ML estimates for known or invented materials (not calculations).

Within ML-r²SCAN, Hf₆Zr₆NiBi₄Pd (space group Cm) is found to have a longitudinal sound speed of 4.14 km/s. Within ML-r²SCAN, Zr₂₀PbBi₁₁ (space group Amm2) is found to have an interband ε2 (0.75 eV) of 43.1. Within ML-r²SCAN, Li₂CaMg(PO₄)₂ (space group P4/nmm) is found to have a highest polar longitudinal frequency of 1200 cm-1. Within ML-r²SCAN, MnAuP (space group P6̄m2) is found to have a cohesive energy of 3.59 eV/atom. Within ML-r2SCAN shifted to the HSE06 gap with spin–orbit coupling, C6H16Cl4N2Ca (space group P21/c) is found to have a birefringence at 589 nm of 0.0209. Within ML-r²SCAN, U₂Sn₃Ga (space group R3̄m) is found to have a size of the spin polarisation at Fermi level of 0.3 %. CuFeO3 (space group Cmcm) was studied in ML-r2SCAN+U, where its predicted gap slope with log volume equals 0.09 eV. Within ML-r2SCAN+U, ordered Cs₄Na₀.₂₅Li₀.₇₅U₃O₁₂ (space group C222) is found to have a net moment of 0.001 μB per atom. Within ML-r2SCAN+rVV10 and r2SCAN, ordered SiSe₁.₅S₀.₅ (space group Cm) is found to have a highest polar longitudinal frequency of 563 cm-1. Sr₆IrGa₂ (space group P6̄2m) was studied in ML-r²SCAN, where its width of hyperbolic range equals 0.000 eV. Ti₆CuGa (space group F4₁32) was studied in ML-r²SCAN, where its elastic constant (C44) equals 57.3 GPa. K2OsF6 (space group P-3m1) was studied in ML-r²SCAN, where its electron density of states mass equals 21.5 m_e. Ca5Bi9 (space group Fdd2) was studied in ML-r²SCAN, where its rms Fermi velocity equals 4.72 ×10⁵ m/s. Ca2Al2Se2S3 (space group Ccc2) was studied in ML-r2SCAN and r2SCAN+rVV10, where its ionic permittivity equals 4.21. La₁₂CoRu₃Pt₈ (space group R3m) was studied in ML-r²SCAN, where its unscreened plasma energy of free electrons equals 2.50 eV. Ba₂I₂O₇ (space group Pnma) was studied in ML-r²SCAN, where its net moment equals 0.000 μB per atom. Sc₄Ta₄PdPtAu₆ (space group P4mm) was studied in ML-r²SCAN, where its resistivity times mean free path along best axis equals 12.5 ×10⁻¹⁶ Ω m². Within ML-r2SCAN+rVV10, TaN (101̄0) (P6̄2m) on top of CsGeI₃ (112̄0) is found to have a shortest distance across of 2.50 Å. LaCoBi₃ (space group I4mm) was studied in ML-r²SCAN, where its plasmonic quality −ε1/ε2 at 633 nm equals 0.05. Within ML-r2SCAN+rVV10, MoGa₆H₇Sb₇As₇ (space group R3) is found to have a size of the spin polarisation at Fermi level of 29.2 %. Rh₂PdIn₄ (space group I4/mmm) was studied in ML-r²SCAN, where its longitudinal sound speed equals 4.42 km/s. Within ML-r²SCAN, Cu₂CaO₄ (space group I4₁/a) is found to have a strongest infrared line of 657 cm-1. Ca2Au3Fe (space group Cm) was studied in ML-r²SCAN, where its elastic constant (C44) equals 29.0 GPa. Mn₄AlSnNi (space group P1) was studied in ML-r²SCAN, where its largest atomic moment equals 3.84 μB. Within ML-r²SCAN, Hf4Tl6B58C3 (space group Imm2) is found to have a resistivity times mean free path of 53.5 ×10⁻¹⁶ Ω m². V₂FeIr (space group Pmm2) was studied in ML-r²SCAN, where its mean field temperature equals 783 K. ordered Mg₀.₅Cd₀.₅S (space group P4̄m2) was studied in ML-r2SCAN+rVV10 and r2SCAN, where its hole polaron binding equals 67 meV. Within ML-r²SCAN, Ca2GeCd8 (space group P-62c) is found to have a volume of 23.3 Å³ per atom. Zr₂ZnNi₉ (space group P4/mmm) was studied in ML-r²SCAN, where its states at the Fermi level equals 0.461 per eV per atom. Within ML-r²SCAN, Na₂CaTa₂O₇ (space group I4/mmm) is found to have a r2SCAN gap without the coupling of 2.67 eV. Within ML-r2SCAN+U shifted to the HSE06 gap, Cu4VGeO6 (space group C2) is found to have an efficiency of an ideal solar cell 0.5 μm thick by direct absorption of 16.8 %. Within ML-r²SCAN, Ag3Gd3S8 (space group R-3m) is found to have a states at the Fermi level of 0.410 per eV per atom.